Q: What does ML-r2SCAN on a learned potential's paths give for diffusion of interstitial Sn in Hf1 O4 Sn1 (Pnc2, no. 30) (ion charge: 1, path: the easiest)?
A: The migration barrier is 1.27 eV.

Q: What does ML-r2SCAN on a learned potential's paths give for Ag migration by the interstitial mechanism in Ag2RhIn (P4/mmm) (path: the easiest)?
A: The migration barrier is 0.21 eV.

Task: estimate the ML-r2SCAN on a learned potential's paths result for migration of the Rb vacancy in ordered Rb0.75Na0.25Pb (Cmcm, no. 63) (ion charge: 2, path: the easiest).
Answer: migration barrier 0.33 eV

Q: What does ML-r2SCAN+rVV10 on a learned potential's paths give for migration of the H vacancy in C13H9Cl2NO3S (P-1, no. 2) (ion charge: -1, path: the easiest)?
A: The migration barrier is 0.75 eV.

Q: What does ML-r2SCAN on a learned potential's paths give for migration of the Ni vacancy in Mg2Ni3Si Laves phase (path: the easiest)?
A: The migration barrier is 1.45 eV.

Q: What does ML-r2SCAN on a learned potential's paths give for K migration by the vacancy mechanism in K2CaP2O6 (R-3m) (charge: 2, path: the easiest)?
A: The migration barrier is 0.82 eV.

Task: estimate the ML-r2SCAN on a learned potential's paths result for Be migration by the vacancy mechanism in BeTa2O6 (Pc) (charge: 2, path: the easiest).
Answer: migration barrier 2.11 eV

Q: What does ML-HSE06 on a learned potential's paths give for migration of the As vacancy in SiAs (silicon arsenide) (Fd-3m, no. 227) (ion charge: 2, path: the easiest)?
A: The migration barrier is 1.07 eV.

Task: estimate the ML-r2SCAN+rVV10 on a learned potential's paths result for diffusion of interstitial As in As2 Mn1 Ni7 (I4/mmm, no. 139) (path: the easiest).
Answer: migration barrier 1.12 eV

Q: What does ML-r2SCAN on a learned potential's paths give for Si migration by the interstitial mechanism in Si2Te3 (R-3m) (path: the easiest)?
A: The migration barrier is 0.56 eV.

Task: estimate the ML-r2SCAN on a learned potential's paths result for migration of the Ag vacancy in AgAlS2 (silver aluminum sulfide) (I-42d, no. 122) (ion charge: 1, path: the easiest).
Answer: migration barrier 0.48 eV

Task: estimate the ML-r2SCAN on a learned potential's paths result for migration of the Ca vacancy in triclinic CaGe2O5 (ion charge: 2, path: the easiest).
Answer: migration barrier 3.32 eV